Surrogate-model predictions

bixbyite Y2O3 in Ia-3, #206, diffusion of interstitial copper, q = +2 / ML-estimated HSE06 / migration barrier: 0.96 eV
monoclinic HfO2 in P21/c, N on O's site next to Sc on Hf's site / ML-estimated HSE06 (remark: shallow levels aren't counted) / transition level above valence band (+3/+2): 1.5 eV